# Properties predicted by machine learning for possibly hypothetical materials (not simulated directly)

With ML-r2SCAN+rVV10, we obtain for Si (100) (Fd-3m) covered by ThSe2 (100) (Pnma) (remark: this method failed a lab check) an interfacial work of separation of 1.19 J/m^2.
Calculations on BaF2 (111) (Fm-3m) covered by Sr3GaN3 (0001) (P63/m) with ML-r2SCAN+rVV10 (remark: this method failed a lab check) yield an interfacial work of separation of 0.70 J/m^2.
With ML-r2SCAN+rVV10, we obtain for Ba2ZrO4 (001) (I4/mmm) covered by Cu2MgSiS4 (010) (Pmn21) (remark: this method failed a lab check) an interfacial work of separation of 0.57 J/m^2.
With ML-r2SCAN+rVV10, we obtain for BaPd (010) (Cmcm) covered by TbZn (100) (Pm-3m) (remark: this method failed a lab check) an interfacial work of separation of 1.35 J/m^2.
With ML-r2SCAN+rVV10, we obtain for Fm-3m Rh(100) on I4/mcm Hf2Si(101) (remark: this method failed a lab check) an interfacial work of separation of 5.47 J/m^2.
With ML-r2SCAN+rVV10, we obtain for K2PtS2 (001) (Immm) covered by SrO2 (001) (I4/mmm) (remark: this method failed a lab check) an interfacial work of separation of 0.40 J/m^2.
With ML-r2SCAN+rVV10, we obtain for Cu (100) (Fm-3m) covered by Zr3AlN (010) (Cmcm), fit 4 (remark: this method failed a lab check) an interfacial work of separation of 3.63 J/m^2.
Calculations on CuAlO2 (01-12) (R-3m) covered by Sr2SnS4 (100) (Ama2) with ML-r2SCAN+rVV10 (remark: this method failed a lab check) yield an interfacial work of separation of 0.54 J/m^2.